Estimates from a network trained on simulations (not first-principles results).

According to ML-r²SCAN+rVV10 with HSE06 band edges, the interface between Os(0001) and SrSnO3(001) (orthorhombic perovskite type) has an Ec − EF at the interface of 0.41 eV. At the ML-r²SCAN+rVV10 with HSE06 band edges level, Ni(001) on Ta3N5(011) (pseudobrookite structure) shows an Ec − EF at the interface of 0.31 eV. According to ML-r²SCAN+rVV10 with HSE06 band edges, the interface between Pd(111) and NaF(001) (rock salt type) has an Ec − EF at the interface of 4.70 eV. At the ML-r²SCAN+rVV10 with HSE06 band edges level, the interface between NiAl(110) and ZrO2-terminated BaZrO3(001) (cubic perovskite type) shows an Ec − EF at the interface of 1.47 eV. According to ML-r²SCAN+rVV10 with HSE06 band edges, the interface between Cu(111) and Sr-terminated SrZrO3(101) (orthorhombic perovskite type) has an Ec − EF at the interface of 1.99 eV. According to ML-r²SCAN+rVV10 with HSE06 band edges, the interface between CuZn(110) and SrF2(110) (fluorite type) has an Ec − EF at the interface of 3.88 eV. At the ML-r²SCAN+rVV10 with HSE06 band edges level, the interface between Sb(0001) and Al2O3(100) (β-gallia structure) shows an Ec − EF at the interface of 3.10 eV. According to ML-r²SCAN+rVV10 with HSE06 band edges, the interface between RuAl(110) and InTaO4(−111) (wolframite type) has an Ec − EF at the interface of 1.92 eV. At the ML-r²SCAN+rVV10 with HSE06 band edges level, the interface between Au(111) and SnO2(100) (rutile type) shows an Ec − EF at the interface of -0.34 eV. According to ML-r²SCAN+rVV10 with HSE06 band edges, the interface between Ga(010) and MgCO3(10−14) (calcite type) has an Ec − EF at the interface of 2.89 eV. At the ML-r²SCAN+rVV10 with HSE06 band edges level, Co(0001) on HfO2(001) (baddeleyite structure) shows an Ec − EF at the interface of 1.80 eV. At the ML-r²SCAN+rVV10 with HSE06 band edges level, CuPd(110) on ZnAl2O4(001) (spinel structure) shows an Ec − EF at the interface of 2.87 eV. According to ML-r²SCAN+rVV10 with HSE06 band edges, Ir(111) on SrF2(111) (fluorite structure) has an Ec − EF at the interface of 4.30 eV. At the ML-r²SCAN+rVV10 with HSE06 band edges level, the interface between Pb(001) and YF3(010) (β-YF3 type) shows an Ec − EF at the interface of 3.46 eV. At the ML-r²SCAN+rVV10 with HSE06 band edges level, the interface between Ag(111) and Bi2O3(010) (bismite type) shows an Ec − EF at the interface of 1.29 eV. At the ML-r²SCAN+rVV10 with HSE06 band edges level, the interface between Pd(111) and SiC(110) (zinc blende structure) shows an Ec − EF at the interface of 0.89 eV.